Estimates for ideal, clean interfaces

crystal  functional  work of separation [J/m²]
SiC(100) (F-43m)/tetragonal Ba2SnO4(001) interface  estimated r²SCAN+rVV10  2.22